ML-r2SCAN+U gives CuPtGe2O7 (space group C2/m) a bulk modulus of 126 GPa.
ML-r2SCAN gives the In_Ni + Ni_In antisite pair in In2 Ni1 Sc1 (space group Cmcm, #63) (charge: 0) an energy to exchange two nearby atoms of 1.5 eV.
ML-r2SCAN gives Ca2 Cu2 Ga1 (space group Immm, #71) a bulk modulus of 55 GPa.
ML-r2SCAN gives Ge4 Mg3 O21 S3 Sr1 (space group P1, #1) (remark: without LO-TO splitting) a top optical phonon of 1141 cm-1.